Machine-learning estimates for materials that may not exist:

When Y_In in YInO3 (yttrium indium oxide) in Ibca, No. 73 (defect formation energy minimized over growth conditions) is calculated with ML-r2SCAN with HSE06 band edges (remark: further charges may be stable), the formation energy with Fermi level in mid gap is 0.05 eV.